Machine-learning estimates, not calculations

## θ-Al2O3 in C2/m, I on O's site next to Si on Al's site
ML-estimated HSE06 results
remark: shallow levels aren't counted
charge-state transition level (+2/0) referenced to the VBM: 5.01 eV

## beta-Si₃N₄ in No. 176, B–vacancy defect pair (BSi–VSi)
ML-predicted HSE06 results
binding energy of the complex (energy released on pairing) for neutral pair from neutral constituents: 1.29 eV

## o-HfO₂ in No. 29, Be–vacancy defect pair (BeHf–VHf)
ML-HSE06 results
remark: shallow levels aren't counted
charge-state transition level (-2/-4) referenced to the VBM: 2.16 eV

## quartz (SiO₂) in No. 154, Mg–O defect pair (Mg_Si–Oᵢ)
surrogate HSE06 results
remark: shallow levels aren't counted
charge-state transition level (+1/0) referenced to the VBM: 1.37 eV

## monoclinic ZrO2 in P21/c, Fe on Zr's site next to Ti on Zr's site
estimated HSE06 results
remark: shallow levels aren't counted
charge-state transition level (+3/+2) under the CBM: 5.1 eV

## α-quartz GeO₂, In–Fe defect pair (In_Ge–Feᵢ)
ML-predicted HSE06 results
binding energy of the complex (energy released on pairing) for Fermi level in the middle of the gap: 1.36 eV

## zinc-blende GaAs in No. 216, Sn–W defect pair (SnGa–WGa)
ML-predicted HSE06 results
remark: shallow levels aren't counted
charge-state transition level (+2/+1) referenced to the VBM: 0.79 eV

## 4H-SiC, vanadium substituting for Si adjacent to interstitial Na
ML-predicted HSE06 results
binding energy of the complex (energy released on pairing) for Fermi level at the conduction band minimum: 0.92 eV

## Ca1 F2 in No. 225, C–Y defect pair (CCa–YCa)
ML-predicted HSE06 results
remark: shallow levels aren't counted
charge-state transition level (-3/-4) referenced to the VBM: 8.84 eV

## zinc-blende InP in F-43m, Se on P's site next to interstitial C
surrogate HSE06 results
binding energy of the complex (energy released on pairing) for Fermi level at the conduction band minimum: 0.57 eV

## TiN in Fm-3m, Pt migration by the vacancy mechanism, rock-salt, on N's site, paired with a vacancy of N
ML-r2SCAN results
migration barrier: 3.61 eV

## bulk 2H-WSe₂ in No. 194, Ga hopping between interstitial positions, +1 charge state
surrogate r2SCAN results
migration barrier: 1.41 eV

## wurtzite GaN in No. 186, C–Ca defect pair (CGa–CaGa)
estimated HSE06 results
binding energy of the complex (energy released on pairing) for (C_Ga–Ca_Ga)⁰ from C_Ga⁺¹ + Ca_Ga⁻¹: 1.17 eV

## zinc-blende Si₀.₅Ge₀.₅ in No. 216, Ag–Sn defect pair (AgSi–SnGe), alloy with ordered site occupancy
ML-HSE06 results
binding energy of the complex (energy released on pairing) for Fermi level at the conduction band minimum: 0.1 eV

## Ni in Fm-3m, Ru migration by the vacancy mechanism, fcc, on Ni's site, paired with a vacancy of Ni
surrogate r2SCAN results
migration barrier: 1.41 eV

## ordered Hf₀.₅Zr₀.₅O₂ in No. 7, In–Sc defect pair (InHf–ScHf), alloy with ordered site occupancy
ML-predicted HSE06 results
binding energy of the complex (energy released on pairing) for neutral pair from neutral constituents: 0.85 eV